Surrogate-model predictions for materials that may not exist:

When cubic CsNa2Ge17 (cesium sodium germanide) (space group #227) is calculated with ML-DFT-r2SCAN, the shear modulus G is 39.8 GPa.